Estimates, from a fitted model

For each compound: ML-estimated thermal conductivity [W/(cm K)]; ML-estimated melting point [K]; ML-estimated formation enthalpy per atom [eV/atom]; ML-estimated volume per atom V₀ [Å³/atom]
In1.88Sb0.112Se1.8S1.2 (space group P-3m1): 0.0110 1100 -0.63 25.9
GaI (space group P63/mmc): 0.0114 581 -0.43 32.6
Tl₃Te₃As: 0.00374 573 -0.22 32.5
CdV2NiO7: 0.0251 1335 -2.0 12.35
Al₂MgTe₄: 0.0226 1248 -0.75 31.3
Mg₂O₆SZr: 0.0283 1594 -2.8 12.65
BiSbS₃: 0.0079 923 -0.31 24.6
AgHoSe₂: 0.0091 1427 -1.4 24.7